# Approximate values from a learned model for known or invented materials

We ran ML-DFT (r2SCAN) on monoclinic Ba3InGaO6 [Cm] and found that its mean electron effective mass is 0.4 m_e.
When hexagonal Ba2Hf17Cd2SnO40 [P-6m2] is calculated with ML-DFT (r2SCAN), the mean electron effective mass is 0.8 m_e.
We ran ML-r²SCAN+rVV10 on triclinic C18H20N8O2Mn [P-1] and found that its mean electron effective mass is 6 m_e.
When C5H12SrBr2O11P2 [C2/m] is calculated with ML-r²SCAN+rVV10, the mean electron effective mass is 6 m_e.
When trigonal Mg5Ta4O15 [P-3m1] is calculated with ML-r²SCAN, without spin-orbit coupling, over all directions, the mean electron effective mass is 1.4 m_e.
When orthorhombic BaTi2IrO8 [Cmmm] is calculated with ML-DFT (r2SCAN), the mean electron effective mass is 2.6 m_e.
We ran ML-DFT (r2SCAN) on monoclinic Cs2Cd2O3 [P2_1/c] and found that its mean electron effective mass is 0.28 m_e.
When tetragonal Sr2MnNbO6 [I4/mmm] is calculated with ML-r²SCAN+U, the mean electron effective mass is 0.6 m_e.
We ran ML-DFT (r2SCAN) on orthorhombic KCeF4 [Cmmm] and found that its mean electron effective mass is 24 m_e.
When monoclinic Cs2NaTlCl4 [P2/m] is calculated with ML-r²SCAN+rVV10, the mean electron effective mass is 0.7 m_e.
When orthorhombic BaCr10O15 [Cmce] is calculated with ML-r²SCAN+U, the mean electron effective mass is 12 m_e.
When orthorhombic CsAg2TaS4 [Ama2] is calculated with ML-r²SCAN+rVV10, the mean electron effective mass is 2.4 m_e.